C₁₁H₁₅LaO₁₀ [P1̄, #2] / ML-r²SCAN + SOC / SOC-induced conduction-band spin splitting: 0 meV
Si13H7W2FO2 [P21] / ML-r²SCAN + SOC / SOC-induced conduction-band spin splitting: 2 meV
C₁₀H₆N₂O₄Se₂ [P2₁/c, #14] / ML-r²SCAN + SOC / SOC-induced conduction-band spin splitting: 0 meV
C₁₃H₁₇NO₂S [P1̄, #2] / ML-r²SCAN + SOC / SOC-induced conduction-band spin splitting: 0 meV
K₂Rh₂GeSe₆ [C2/m, #12] / ML-r²SCAN + SOC / SOC-induced conduction-band spin splitting: 0 meV
Ca₂CrO₅ [C2/m, #12] / ML-r²SCAN + SOC / SOC-induced conduction-band spin splitting: 0 meV
TaTe₂Cl₆ [P1̄, #2] / ML-r²SCAN + SOC / SOC-induced conduction-band spin splitting: 0 meV
Cs₂Mg(SeO₃)₂ [R3̄m, #166] / ML-r²SCAN + SOC / SOC-induced conduction-band spin splitting: 0 meV
SrGa2Se2Te2 [Cccm] / ML-r²SCAN + SOC / SOC-induced conduction-band spin splitting: 0 meV
SrAl₄O₇ [C2/c, #15] / ML-r²SCAN + SOC / SOC-induced conduction-band spin splitting: 0 meV
Mg₃Te₂S [Immm, #71] / ML-r²SCAN + SOC / SOC-induced conduction-band spin splitting: 0 meV
C₆H₁₆Se₂GeP₂ [C2/c, #15] / ML-r²SCAN + SOC / SOC-induced conduction-band spin splitting: 0 meV
Ca₂GeTiO₆ [Fm3̄m, #225] / ML-r²SCAN + SOC / SOC-induced conduction-band spin splitting: 0 meV
RaZrAl₂Ga₂Se₄O₁₇ [P1̄, #2] / ML-r²SCAN + SOC / SOC-induced conduction-band spin splitting: 0 meV
O₂H₈BrN [C2/c, #15] / ML-r²SCAN + SOC / SOC-induced conduction-band spin splitting: 0 meV
PdAl31O48 [R3] / ML-r²SCAN + SOC / SOC-induced conduction-band spin splitting: 0 meV
AlF₃ [Im3̄, #204] / ML-r²SCAN + SOC / SOC-induced conduction-band spin splitting: 0 meV
CaTeON₂ [Pmc2₁, #26] / ML-r²SCAN + SOC / SOC-induced conduction-band spin splitting: 11 meV
Rb₂AgYCl₆ [Fm3̄m, #225] / ML-r²SCAN + SOC / SOC-induced conduction-band spin splitting: 0 meV
MgBiAuO₆ [P3̄1c, #163] / ML-r²SCAN + SOC / SOC-induced conduction-band spin splitting: 0 meV
Si₁₅H₁₄N₂O₂Se [P1̄, #2] / ML-r²SCAN + SOC / SOC-induced conduction-band spin splitting: 0 meV
Rb3InSnF10 [Immm] / ML-r²SCAN + SOC / SOC-induced conduction-band spin splitting: 0 meV
Ag3PdCl7 [Cm] / ML-r²SCAN + SOC / SOC-induced conduction-band spin splitting: 0 meV
C₁₀H₆I₂ [Cc, #9] / ML-r²SCAN + SOC / SOC-induced conduction-band spin splitting: 1 meV